Estimated by a model fitted to DFT

ML-predicted r2SCAN+rVV10 run on NbB(010)/Fe3Al2Si4(021) finished: work of separation = 4.23 J/m²
ML-predicted r2SCAN+rVV10 run on PtTe(0001)/YPd3(100) finished: work of separation = 1.91 J/m²
ML-predicted r2SCAN+rVV10 run on monoclinic MoO2(100)/YCuO2(10-10) (remark: this method failed a lab check: work of separation) finished: work of separation = 1.18 J/m²
ML-predicted r2SCAN+rVV10 run on I4/mmm Pt2Si(100) on Fm-3m K2SnCl6(110) (remark: this method failed a lab check: work of separation) finished: work of separation = 0.39 J/m²